Predictions of a model fitted to DFT for materials that may not exist (not calculations).

Crystal; Symmetry; Functional; Sunlight absorbed by an opaque piece [%]
Ba2In4GaW3; P-4m2; ML-DFT (r2SCAN); 43
ZrAlPt6; P4/mmm; ML-DFT (r2SCAN); 43
In4CuAgSn2; P-4; ML-DFT (r2SCAN); 18
Ca2TeNi2; C2/c; ML-DFT (r2SCAN); 55
SrPdGe2; Cmcm; ML-DFT (r2SCAN); 43
Sc5Pd6Pb3; I4/mmm; ML-DFT (r2SCAN); 43
Sc8GeBi3Se4; R-3m; ML-DFT (r2SCAN); 58
NV5Pd2; P-4m2; ML-DFT (r2SCAN); 37
CrMgRhSi; F-43m; ML-DFT (r2SCAN); 52
InIrCd; Cm; ML-DFT (r2SCAN); 43
Mg3Fe8; C2/m; ML-DFT (r2SCAN); 37
Ru2PtAl3; R-3m; ML-DFT (r2SCAN); 45
Y2V2ZnSi6; Amm2; ML-DFT (r2SCAN); 46
BaAgGa2As4; P4/mmm; ML-DFT (r2SCAN); 49
Ba2PdSi; R3m; ML-r2SCAN+rVV10; 48
B18Mo4Ir5Os12; I-4m2; ML-DFT (r2SCAN); 40
Sc5TiAg4; P4/mmm; ML-DFT (r2SCAN); 42
ScNb2Pt9; P4/mmm; ML-DFT (r2SCAN); 42
CoWCr4; F-43m; ML-DFT (r2SCAN); 34
MgVInSiAu; P-3m1; ML-DFT (r2SCAN); 46
HgTi3Se6; P-3m1; ML-r2SCAN+rVV10; 58
Ga6Co2B2Pt13Rh; P3m1; ML-DFT (r2SCAN); 40
BaZnGaSiPt; Fddd; ML-DFT (r2SCAN); 43
SrAu4As; F-43m; ML-DFT (r2SCAN); 48